Rough figures, taken from calculations and perturbed at random

Y2O3 (Ia-3), migration of interstitial Ni, bixbyite, charge +2, unpaired electrons: 2; approximate r2SCAN; migration barrier (in all three dimensions) 1.09 eV
MgO (Fm-3m), +1 state of mobile interstitial Cr, rock-salt, unpaired electrons: 5; approximate r2SCAN; kinetic barrier to long-range diffusion (in all three dimensions) 0.56 eV
Ga2O3 (C2/m), diffusing H interstitials in the +1 charge state, β-phase; approximate r2SCAN; hopping barrier for long-range diffusion (along [0 1 0]) 0.52 eV
SnO (P4/nmm), diffusing In interstitials [+1], tetragonal; approximate r2SCAN; migration barrier (within the (0 0 1) plane) 0.6 eV
HfO2 (P21/c), interstitial indium diffusion, monoclinic, charge +1; approximate HSE06; migration energy (within the (1 0 0) plane) 2.1 eV
fluorite CaF2, interstitially diffusing N in charge state +1, unpaired electrons: 2; approximate r2SCAN; migration barrier (in all three dimensions) 0.91 eV
La2O3 (P-3m1), diffusing Au interstitials [+1], hexagonal; approximate HSE06; rate-limiting migration barrier (within the (0 0 1) plane) 0.48 eV
GaN (P63mc), zinc migration by the interstitial mechanism, wurtzite, charge +2; approximate HSE06; migration energy (within the (0 0 1) plane) 0.93 eV
wurtzite BeO, interstitial Cl with charge -1; approximate r2SCAN; diffusion barrier (in all three dimensions) 2.15 eV
Al2O3 (C2/m), S_O–V_O complex with charge 0, θ-phase; approximate HSE06 (remark: At the highest saddle the closed shell isn't the lowest electronic state); migration barrier (along [0 1 0]) 4.56 eV
SiC, vacancy-mediated Ge_Si (V_Si partner) in the 0 charge state, 3C, unpaired electrons: 2; approximate HSE06; migration barrier (in all three dimensions) 5.37 eV
TiO2 (P42/mnm), Mo_int(+6), rutile; approximate HSE06 (remark: r2SCAN's barrier changed by +0.97 eV from the smaller supercell to the larger, so it may not be converged in the cell's size); long-range migration barrier (along [1 -1 0]) 1.04 eV